ZrP2O6F2 in P-3m1 | ML-r2SCAN+rVV10 | predicted E_gap: 4.7 eV
tetragonal Ge₁₀La₂Si₃Te₁₆ in I4/mmm | ML-r2SCAN+rVV10 | predicted E_gap: 0.0 eV
cubic Pd₉S₂SeZr₁₂ in Im3̄m | ML-DFT-PBEsol | predicted E_gap: 0.0 eV
Sc4GeTe4 in P21/m | ML-r2SCAN+rVV10 | predicted E_gap: 0.0 eV
monoclinic Co₂La₃Zn₂ in P2 | ML-DFT-r2SCAN | predicted E_gap: 0.0 eV
triclinic O₆Ra₂SbY in P1̄ | ML-DFT-r2SCAN | predicted E_gap: 4.5 eV
tetragonal AuCa₄Zn₂ in I4/mmm | ML-DFT-r2SCAN | predicted E_gap: 0.0 eV
tetragonal Cu₂IrTa₅ in I4/mcm | ML-DFT-r2SCAN | predicted E_gap: 0.0 eV
tetragonal C₂NiPa₂ in I4/mmm | ML-DFT-r2SCAN | predicted E_gap: 0.0 eV
hexagonal Cr₄Cu₃Pd₃Se₁₂Zn in P6₃/mmc | ML-DFT-r2SCAN | predicted E_gap: 0.0 eV
trigonal B₂C₂LiNa in P3̄m1 | ML-DFT-r2SCAN | predicted E_gap: 1.1 eV
triclinic Fe₆O₆SSr₄Te₃ in P1 | ML-DFT-r2SCAN | predicted E_gap: 0.5 eV
orthorhombic PaPtRbS₃ in Cmcm | ML-r2SCAN+rVV10 | predicted E_gap: 0.7 eV
monoclinic Cu₄Pt₃Ti₂ in C2/m | ML-DFT-r2SCAN | predicted E_gap: 0.0 eV
tetragonal Ga₃Hf in I4/mmm | ML-DFT-PBEsol | predicted E_gap: 0.0 eV
monoclinic Al₄Sc₄Y₅ in C2/m | ML-DFT-r2SCAN | predicted E_gap: 0.0 eV
tetragonal AlIn₂Pt₉ in P4/mmm | ML-DFT-r2SCAN | predicted E_gap: 0.0 eV
monoclinic S₂Sc in P2₁/c | ML-DFT-r2SCAN | predicted E_gap: 0.7 eV
rhombohedral In₂MoRuSe₆ in R3̄m | ML-r2SCAN+rVV10 | predicted E_gap: 0.0 eV
monoclinic Hf₂NpO₈Po in Cm | ML-r2SCAN+U | predicted E_gap: 1.6 eV
rhombohedral CoNb₆Ru in R3 | ML-DFT-r2SCAN | predicted E_gap: 0.0 eV
orthorhombic AsLa₇N₅ in Cmcm | ML-DFT-r2SCAN | predicted E_gap: 0.0 eV
tetragonal BCuMg₁₄S₁₆ in I4̄2m | ML-r2SCANh | predicted E_gap: 2.9 eV
HfZn4Rh6W in Imm2 | ML-DFT-r2SCAN | predicted E_gap: 0.0 eV
InGe in Cmc21 | ML-DFT-r2SCAN | predicted E_gap: 0.0 eV
tetragonal AgGa₂MoRh₄ in P4/mmm | ML-DFT-r2SCAN | predicted E_gap: 0.0 eV
monoclinic Br₅Cd₂Cs in P2₁/m | ML-r2SCAN+rVV10 | predicted E_gap: 3.1 eV
monoclinic B₂CoGdO₆ in C2/c | ML-r2SCAN+U | predicted E_gap: 2.2 eV
tetragonal AlMnSc in P4/nmm | ML-r2SCAN+rVV10 | predicted E_gap: 0.0 eV
orthorhombic Ge₂La₆Zn in Immm | ML-DFT-r2SCAN | predicted E_gap: 0.0 eV
tetragonal Cu₂MgSn₂ in P4/mbm | ML-DFT-r2SCAN | predicted E_gap: 0.0 eV
rhombohedral BaO₈Rh₃Sr₂ in R3m | ML-DFT-r2SCAN | predicted E_gap: 0.0 eV